Estimates, from a fitted model

# ML-estimated lattice constant a [Å]; ML-estimated atomic volume [Å³]; ML-estimated formation energy [eV/atom]
LuInCo2 (space group Fm-3m, No. 225) is 6.39 16.68 -0.34
DyBrS (space group P4/nmm, No. 129) is 4.470 28.4 -2.29
Mn3Co0.7SiIr0.3 (space group P2_13, No. 198) is 6.89 12.52 -0.29
Ba3RhN3 (space group P6_3/m, No. 176) is 8.70 22.9 -0.69
ZrPd2Ga4 (space group I4/mmm) is 7.41 16.19 -0.65
Si3Mo5O (space group P63/mcm) is 8.47 13.51 -0.59
Sr2Ru0.52Fe0.48O4 (space group I4/mmm, No. 139) is 4.448 13.71 -2.51
Ag6Mo2BrO7F3 (space group P3m1, No. 156) is 7.07 15.18 -1.28
Pr2Ge2O7 (space group Fd-3m, No. 227) is 10.02 11.82 -2.92
Ba2InO3FeAs (space group P4/nmm, No. 129) is 4.135 18.62 -2.03
CuAl0.87Cr0.13O2 (space group R-3m, No. 166) is 3.099 10.30 -2.29
EuMgAs4 (space group F-43m) is 6.74 23.6 -0.70
TaSe (space group P6_3/mmc, No. 194) is 3.363 18.43 -0.64
HoZrGe (space group P4/nmm) is 4.083 22.5 -0.83
NaIP4O6 (space group P6/mmm, No. 191) is 6.021 17.28 -1.80
Eu(MnSn)2 (space group I4/mmm, No. 139) is 4.354 23.5 -0.38
Cs6MoN4 (space group P4_2/nmc, No. 137) is 7.81 29.5 -0.35
CoSn2S (space group Pm-3m, No. 221) is 4.311 19.55 -0.37
NbSe1.93S0.07 (space group P63/mmc) is 3.484 21.6 -0.99
V4InTe8 (space group F-43m) is 10.54 25.6 -0.49
Li4H4Ir (space group I4/m, No. 87) is 6.45 9.17 -0.45
Rb2CaO2 (space group I4/mmm, No. 139) is 4.130 21.0 -2.01
SrZn2Dy (space group Fm-3m) is 6.94 25.9 -0.31
LaSbPd (space group P6_3/mmc, No. 194) is 4.579 24.8 -1.18